Neural-network predictions (not calculations)

Calculations on Au2Ga on BAs(001) with ML-r2SCAN meta-GGA yield an interfacial energy of 0.41 J m⁻².

Calculations on a (101) slab of TaV₃ (P4/mmm, tetragonal) with ML-r2SCAN meta-GGA yield a surface energy γ of 2.60 J m⁻².

With ML-r2SCAN with HSE06 band edges, we obtain for Ta on Si's site in CaMgSi (Pnma) (in the growth that favours it most) (remark: further charges may be stable) a defect formation energy with E_F halfway between the VBM and CBM of 2.70 eV.

With ML-r2SCAN meta-GGA, we obtain for Zr₃P (R-3c, rhombohedral) a shear modulus of elasticity of 57 GPa.